Formula & Symmetry & Method & Reflectance (633 nm) [%] \\
\hline
Ir$_{4}$Mg$_{7}$Sc$_{3}$ & C2/m & ML-r²SCAN & 58.3 \\
PtNi$_{9}$V$_{2}$ & P4/mmm & ML-r²SCAN & 70.8 \\
GaAlRhTi & F$\bar{4}$3m & ML-r²SCAN & 51.0 \\
Zr$_{4}$SbCo$_{3}$ & I4/mmm & ML-r²SCAN & 49.2 \\
AlSrAs & Pnma & ML-r²SCAN & 39.5 \\
Fe$_{5}$W$_{4}$Ta & P4/mmm & ML-r²SCAN & 58.2 \\
Zn$_{11}$IrCa & P2$_{1}$/c & ML-r²SCAN & 66.8 \\
TiAlAs2 & P3m1 & ML-r²SCAN+rVV10 & 39.5 \\
MoTi & Cmmm & ML-r²SCAN & 60.6 \\
La$_{2}$CoVY$_{2}$ & P3m1 & ML-r²SCAN & 56.3 \\
SnAlTi$_{4}$Si$_{2}$ & P$\bar{6}$m2 & ML-r²SCAN & 50.4 \\
AlYZn$_{2}$Sr & I4mm & ML-r²SCAN & 59.1 \\